Calculated results with some random noise added

We ran approximate HSE06 on Mn on Ga's site next to interstitial Be in wurtzite GaN (space group P63mc) and found that its complex binding energy, Mn_Ga(-1) + Be_i(+2) → Mn_Ga–Be_i(+1) is 1.24 eV.
We ran approximate HSE06 on gallium at a zirconium site beside substitutional chlorine on the oxygen sublattice in monoclinic ZrO2 (remark: the host may rearrange around Cl_O–Ga_Zr(+4); the host may rearrange around Cl_O(+3); the host may rearrange around Ga_Zr(+1)) and found that its pair binding energy (Cl_O(+3) + Ga_Zr(+1) → Cl_O–Ga_Zr(+4)) is 2.76 eV.